Estimated by a model fitted to DFT

estimated r2SCAN+rVV10 run on Fd-3m YIr2(110) on Pna21 LiB3O5(100) (remark: this method failed a lab check: work of separation) finished: work of interfacial separation = 1.6 J/m²